PdS (palladium monosulfide) (space group #84), point defect Cl_S by ML-r²SCAN with HSE06 band edges (remark: further charges may be stable) -> transition level above valence band (+1/0) 0.8 eV
P₂S₃ (diphosphorus trisulfide) (space group #2), point defect Cl_S by ML-DD-RSH-CAM (remark: further charges may be stable) -> transition level above valence band (+1/0) 1.6 eV
Ba₂MgNi₂Ge₂O₁₂ (space group #1), point defect Oᵢ by ML-HSE06 (remark: further charges may be stable) -> transition level above valence band (+1/0) 1.0 eV
Sr₂VN₃ (space group #15), point defect P_N by ML-HSE06 (remark: further charges may be stable) -> transition level above valence band (+1/0) 0.4 eV
Mg2HgCdS4 (space group I-42m), In on Cd's site by ML-HSE06 (remark: further charges may be stable) -> transition level above valence band (+1/0) 2.6 eV
BiInSe3 (space group R3m), Sn on In's site by ML-DD-RSH-CAM (remark: further charges may be stable) -> transition level above valence band (+1/0) 0.9 eV
BeZnGe₂As₄ (space group #82), point defect V_As by ML-HSE06 (remark: further charges may be stable) -> transition level above valence band (+1/0) 0.1 eV
Al₇BN₈ (space group #8), point defect N_Al by ML-DD-RSH-CAM (remark: further charges may be stable) -> transition level above valence band (+1/0) 3.0 eV
Ag₂BeGeSe₄ (space group #82), point defect Sb_Ge by ML-r²SCAN with HSE06 band edges (remark: further charges may be stable) -> transition level above valence band (+1/0) 1.0 eV
BaSn(PO₄)₂ (space group #12), point defect Ga_Sn by ML-DD-RSH-CAM (remark: further charges may be stable) -> transition level above valence band (+1/0) 1.7 eV
YSc7O12 (space group R3), Fe on Sc's site by ML-r²SCAN with HSE06 band edges (remark: further charges may be stable) -> transition level above valence band (+1/0) 1.3 eV
MgSiAs₂ (magnesium silicon arsenide) (space group #122), point defect As_Si by ML-DD-RSH-CAM (remark: further charges may be stable) -> transition level above valence band (+1/0) 1.4 eV
Hf₃Ti₂Be₃Zn₂N₁₀ (space group #122), point defect Nᵢ by ML-r²SCAN with HSE06 band edges (remark: further charges may be stable) -> transition level above valence band (+1/0) 1.0 eV
CuGaTeSe (space group #24), point defect F_Se by ML-r²SCAN+rVV10 with HSE06 band edges (remark: further charges may be stable) -> transition level above valence band (+1/0) 0.8 eV
Cd₂GeSiP₄ (space group #82), point defect Sn_Cd by ML-r²SCAN with HSE06 band edges (remark: further charges may be stable) -> transition level above valence band (+1/0) 1.4 eV
Pt2SnS6 (space group C2/m), Sb on Sn's site by ML-HSE06 (remark: further charges may be stable) -> transition level above valence band (+1/0) 1.5 eV
Be₂Sn₂AsP₃ (space group #5), point defect V_P by ML-HSE06 (remark: further charges may be stable) -> transition level above valence band (+1/0) 0.7 eV
Ba₂Si₅N₈ (space group #31), point defect Se_N by ML-HSE06 (remark: further charges may be stable) -> transition level above valence band (+1/0) 3.6 eV
Cd2OTe (space group I-42d), In on Cd's site by ML-HSE06 (remark: further charges may be stable) -> transition level above valence band (+1/0) 0.5 eV
TlGeSe3 (space group Aea2), Sb on Ge's site by ML-HSE06 (remark: further charges may be stable) -> transition level above valence band (+1/0) 1.1 eV
SnGeO₄ (space group #109), point defect Ge_Sn by ML-r²SCAN with HSE06 band edges (remark: further charges may be stable) -> transition level above valence band (+1/0) 0.4 eV
ScN (scandium(III) nitride) (space group #225), point defect Bi_Sc by ML-HSE06 (remark: further charges may be stable) -> transition level above valence band (+1/0) 0.6 eV
Ba2GeSe4 (space group Pnma), interstitial Se by ML-r²SCAN+rVV10 with HSE06 band edges (remark: further charges may be stable) -> transition level above valence band (+1/0) 0.4 eV
InAlN2 (space group I-42d), N vacancy by ML-r²SCAN with HSE06 band edges (remark: further charges may be stable) -> transition level above valence band (+1/0) 2.6 eV